About these data: all values are estimated by a machine-learned model of the named method and are neither calculated nor measured. Some random noise has been added.

The estimated HSE06 number for the trapping energy (energy released when the neutral cluster binds one more neutral interstitial) of the complex formed when an interstitial Cr atom joins the Te3V complex in Ge is 1.49 eV.
At the estimated HSE06 level, the pair binding energy (energy of the isolated neutral defects minus that of the neutral pair) for the nearest-neighbour configuration of an extra Zr atom between lattice sites and a single Pd interstitial in silicon is about 0.80 eV.
Here the pair binding energy (energy of the isolated neutral defects minus that of the neutral pair) for the Na interstitial directly beside the Sn-on-Si substitution in Si is given by estimated HSE06 as about 0.26 eV.
Turning to the nearest-neighbour pair of a single Au interstitial and Ta on the Ge sublattice in SiGe, ordered as zinc blende (the real alloy is random) (remark: all defects neutral), the estimated HSE06 binding energy amounts to 3.01 eV.
Using estimated HSE06, we find that the neutral-pair binding energy for the first-neighbour pair formed by one Bi atom in place of a host Ge atom and the Hf interstitial in SiGe, ordered as zinc blende (the real alloy is random) is 0.4 eV.
For Ge containing a single Zn interstitial and Mn on the Ge sublattice as nearest neighbours, the neutral binding energy (referenced to the two isolated neutral defects, positive if pairing is favoured) at the estimated HSE06 level of theory is 2.27 eV.
The predicted pair binding energy (energy of the isolated neutral defects minus that of the neutral pair) for Re at a site normally held by Si and an extra vanadium atom between lattice sites on neighbouring sites in SiGe, using estimated HSE06, is 2.46 eV.
Property: binding energy (separated minus paired, all defects neutral); system: SiGe (F-43m) with substitutional Cr on the Ge site sitting right next to substitutional Y on the Si site; estimated HSE06 value: about 2.07 eV.
Estimated HSE06 puts the binding energy of the added interstitial for the complex formed when the Ta_i defect joins a single Sb4V defect in germanium (remark: all defects neutral) at 1.36 eV.
Estimated HSE06 binding energy (drop in energy from two distant neutral defects to one neutral pair) for one Zn atom in an interstitial position and Pt on the Si sublattice on neighbouring sites in silicon: 1.75 eV.
The value we adopt for the estimated HSE06 incremental binding energy (separate cluster and interstitial minus the combined complex, all neutral) of a single Cr interstitial attached to the vacancy-centred P3V cluster in germanium is 3.46 eV.
Checked the estimated HSE06 binding energy (neutral pair relative to its separate neutral parts, positive if bound) for a substitutional La atom adjacent to an extra O atom between lattice sites in Si and got 1.19 eV.
In estimated HSE06, the vacancy-dopant cluster binding energy (amount by which the neutral cluster lies below all its isolated neutral parts) associated with a vacancy with one Mg and two As on neighbouring lattice sites in Ge is 5.0 eV.
Result for C at a site normally held by Ge adjacent to substitutional Pt on the Si site in SiGe (F-43m), estimated HSE06 level, binding energy (drop in energy from two distant neutral defects to one neutral pair): about 0.84 eV.
The estimated HSE06 result for the sequential binding energy (energy with which the preformed neutral cluster holds one further neutral interstitial) of the N2V cluster in silicon with the C_i defect attached is 2.1 eV.
